Learned estimates of DFT results for possibly hypothetical materials.

Cr4GeC2P (P-6m2) by ML-r2SCAN → T<sub>Debye</sub> 583 K